ML-r2SCAN+rVV10 with HSE06 band edges predicts that the ML BiOBr/IrO2(110) interface (remark: this method failed a lab check) has an n-type SBH of 0.07 eV.